# ML estimates for materials that may not exist (not first-principles results)

crystal & symmetry & theory & remark & result \\
\hline
AgMg₂InTe₄ & I4̄, No. 82 & ML-r2SCAN+rVV10 & - & mean electron effective mass 0.18 m_e \\
Ga₀.₇₅In₀.₂₅As/AlSb₀.₃₇₅P₀.₆₂₅ heterojunction, coherently strained to (001)-oriented Si₀.₂₅Ge₀.₇₅ & - & ML-HSE06 + SOC & this method failed a lab check & electron barrier from the first layer into the second 0.2 eV \\
Ge₀.₈₁₂₅Si₀.₁₈₇₅/GaSb₀.₀₆₂₅As₀.₉₃₇₅ heterojunction, coherently strained to (001)-oriented Ge & - & ML-HSE06 + SOC & this method failed a lab check & hole barrier from the first layer into the second 0.3 eV \\
Na₂NpTlRhS₄ & P1̄, No. 2 & ML-r2SCAN meta-GGA & - & formation energy -1.2 eV/atom \\